Neural-network predictions (not simulated directly)

1. Zr$_{2}$TeS$_{6}$ (P2$_{1}$2$_{1}$2$_{1}$): ML-optB86b-vdW estimated bandgap energy 1.04 eV
2. MoMn5Co6 (Immm): ML-r2SCAN meta-GGA estimated bandgap energy 0.00 eV